Rough figures, taken from calculations and perturbed at random

ZrO2, As_int(+5), monoclinic by approximate HSE06 -> migration enthalpy (along [1 0 1]) 2.89 eV
InGaAs2 in P-4m2, Zr interstitial in charge state +2, ordered zinc-blende by approximate HSE06 -> rate-limiting migration barrier (within the (0 0 1) plane) 1.14 eV